ML-r2SCAN+rVV10 predicts that Ga3S4 in #13 has a predicted band gap of 1.96 eV. ML-r2SCAN predicts that a-Si0.43La0.39Ta0.18O1.89 (remark: a learned potential made the glass) has a ΔE_f of -3.28 eV per atom. ML-r2SCAN on a learned potential's paths gives vanadium vacancy diffusion in B8Ru6V7 in #175 (path: the easiest) a diffusion energy barrier of 2.98 eV. ML-HSE06 gives STl2Se in P-3m1 a predicted band gap of 0.17 eV. ML-r2SCAN gives Y2GaSi3C6N7 in P63mc an effective mass of holes of 1.55 m_0. ML-HSE06 predicts that Ta3Pd2Se3S in Pmc21 has a predicted band gap of 0.00 eV. ML-r2SCAN predicts that a-Ti0.74La0.21Bi0.05O1.87 (remark: a learned potential made the glass) has a static relative permittivity ε_r of 29.9. ML-r2SCAN with HSE06 band edges predicts that a substitutional magnesium impurity at the scandium site in HfLi3Sc3Se8 in #166 (in the growth that favours it most) (remark: further charges may be stable) has a midgap formation energy of 0.01 eV.